| crystal | symmetry | theory | static dielectric constant |
|---|---|---|---|
| Cs$_{4}$SrHg$_{3}$F$_{12}$ | Im-3m, no. 229 | ML-r2SCAN meta-GGA | 11 |
| Y$_{2}$Ba$_{4}$O$_{9}$ | P-3c1, no. 165 | ML-r2SCAN+U and HSE06 | 19 |
| NaB$_{6}$N$_{4}$O$_{5}$ | P31m, no. 157 | ML-r2SCAN+U and PBEsol+U | 6.0 |
| Ba$_{2}$Ag$_{2}$SeS$_{2}$ | C2/m, no. 12 | ML-r2SCAN and r2SCAN+rVV10 | 14 |
| La$_{3}$AlTe$_{6}$ | Cmc2$_{1}$, no. 36 | ML-r2SCAN and r2SCAN+rVV10 | 14 |
| K2TlSnIF10 | P-3m1 | ML-r2SCAN meta-GGA | 8 |
| K$_{4}$TaNb$_{3}$O$_{8}$F$_{8}$ | P2/c, no. 13 | ML-r2SCANh | 26 |
| Ca$_{2}$DyTaO$_{6}$ | P2$_{1}$/c, no. 14 | ML-r2SCANh | 31 |
| Gd$_{3}$Y$_{2}$Zn$_{5}$F$_{25}$ | R-3m, no. 166 | ML-r2SCAN+U and HSE06 | 9 |
| Cl$_{4}$I$_{2}$O$_{15}$ | P1, no. 1 | ML-r2SCAN and r2SCAN+rVV10 | 10 |
| MgGa$_{2}$GeN$_{4}$ | Cmc2$_{1}$, no. 36 | ML-r2SCAN and r2SCAN+rVV10 | 9 |
| lithium potassium molybdate (KLiMoO$_{4}$) | Cc, no. 9 | ML-r2SCAN meta-GGA | 5.6 |
| FeSeTe | P2$_{1}$/c, no. 14 | ML-r2SCAN meta-GGA | 26 |
| RaMg$_{2}$B$_{12}$PH$_{13}$ | P2/c, no. 13 | ML-r2SCAN meta-GGA | 5.9 |
| KNa$_{2}$BiO$_{4}$ | Cc, no. 9 | ML-r2SCAN meta-GGA | 9 |
| La$_{2}$AuCrO$_{6}$ | P2$_{1}$/c, no. 14 | ML-r2SCAN+U and HSE06 | 20 |